Estimates for ideal, clean interfaces

formula	method	ideal work of separation (W_sep) [J/m^2]
Ni2Si(101) (Pnma) on Pd2B(110) (Pnnm)	estimated r2SCAN+rVV10	3.08
Pm-3m Sr3SnO(100) on P6/mmm YGa2(0001)	estimated r2SCAN+rVV10	1.76